Machine-learning estimates for known or invented materials (not calculations)

ML-r²SCAN+rVV10 run on FRhSe (P3m1) finished: conduction-band effective mass = 1.07 m₀
ML-r²SCAN+rVV10 with HSE06 band edges run on F-43m CdSe(110) on P4/nmm BaHI(001) finished: valence band offset of CdSe with respect to BaHI = 0.13 eV
ML-r²SCAN+rVV10 run on Ti-terminated TiB2(0001) covered by NiAl(110) (remark: this method failed a lab check) finished: W_sep = 4.39 J/m2
ML-r2SCAN run on barium yttrium nitride Ba3Y2N4 (C2/c), neutral N vacancy defect, N-rich growth conditions finished: energy of formation = 2.64 eV
ML-r2SCAN run on intermetallic Rh2AgSn (F-43m) finished: bulk resistivity at room temperature = 6.9 uOhm cm
ML-r²SCAN+rVV10 run on K3O6PrSbSc (P-3m1) (remark: 4f levels left out) finished: predicted bandgap = 2.50 eV
ML-r2SCAN run on intermetallic Zr2TaRu (Imm2) finished: plasma energy = 4.63 eV
ML-r²SCAN+U+rVV10 run on Br2F2W (Cmce) finished: predicted bandgap = 1.54 eV
ML-r²SCAN+rVV10 run on film of CrN(100) (Fm-3m) on ThTe(110) (Pm-3m) (remark: this method failed a lab check) finished: W_sep = 1.91 J/m2
ML-r²SCAN+rVV10 with HSE06 band edges run on P-62m Yb3Si5(10-10) on I4/mmm SrO2(001) (remark: this method failed a lab check) finished: n-type barrier height = 1.94 eV
an ML model of a dielectric-dependent hybrid with spin–orbit coupling run on Ba0.5Sr0.5Sn0.25Ge0.75O3/YScO3 heterostructure, strained to Ba0.5Sr0.5Sn0.25Ti0.75O3 (001) (remark: this method failed a lab check) finished: conduction band offset of YScO3 with respect to Ba0.5Sr0.5Sn0.25Ge0.75O3 = 3.95 eV
ML-optB86b-vdW run on RbSrI2F (P4/nmm) finished: E_f = -2.34 eV atom⁻¹